To the reader: each result here is what a machine-learned model estimates the named functional would give, not a calculation or measurement. Some random noise has been added.

In surrogate HSE06, the neutral binding energy (referenced to the two isolated neutral defects, positive if pairing is favoured) associated with one Na atom in place of a host Ge atom and B substituting for Ge side by side in germanium is 0.6 eV.
Density functional theory with surrogate HSE06 puts the association energy (energy released on pairing, with all species neutral) for a pair of adjacent defects in SiGe, ordered as zinc blende (the real alloy is random) comprising substitutional vanadium on the Si site and a single Br atom replacing Ge at 2.2 eV.
Estimated binding energy (cost of moving the two defects far apart, all species neutral) for the 1NN complex of one Co atom in an interstitial position with substitutional Cl on the Ge site in Ge (surrogate HSE06): 2.03 eV.
For silicon containing the Hf interstitial attached to a complex of one vacancy and two In on adjoining lattice sites, the trap binding energy (last interstitial only, all species neutral, positive if trapped) at the surrogate HSE06 level of theory is 1.9 eV.
Method: surrogate HSE06; property: capture energy (drop in energy on adding one neutral interstitial to the neutral cluster); structure: a vacancy decorated with four P on adjacent substitutional sites in Si (Fd-3m) after capturing interstitial Au; value: 4.1 eV.
System: an extra Au atom between lattice sites paired with a single C interstitial at nearest-neighbour distance in SiGe (remark: all defects neutral); functional: surrogate HSE06; defect-pair binding energy: 1.5 eV.
Note on a vacancy left by a missing Ge atom directly beside the C_Ge substitutional defect in SiGe, ordered as zinc blende (the real alloy is random) (remark: all defects neutral): defect-defect binding energy with surrogate HSE06 is 0.3 eV.
If you need the pair binding energy for silicon with a single Be atom replacing Si sitting right next to one Zr atom in place of a host Si atom (remark: all defects neutral), surrogate HSE06 gives 1.7 eV.
Applied to substitutional S on the Si site directly beside the S_Si substitutional defect in SiGe, surrogate HSE06 gives the defect-pair binding energy (all species neutral, positive for attraction) as about 0.96 eV.
Surrogate HSE06 predicts the neutral-pair binding energy (positive when the pair is more stable than its separate neutral parts) for a defect pair in SiGe, ordered as zinc blende (the real alloy is random) with Br occupying one Si site next to W substituting for Ge to be 1.8 eV.
Surrogate HSE06 | Si containing an extra Na atom between lattice sites attached to a monovacancy with three Zn substituted in its first shell (remark: all defects neutral) | interstitial-to-cluster binding energy | 3.2 eV
We report the surrogate HSE06 pair stabilization energy (energy saved by combining two neutral defects into a neutral complex) for substitutional Ba on the Si site and Au substituting for Ge in adjacent positions in the SiGe (F-43m) lattice as 1.79 eV.
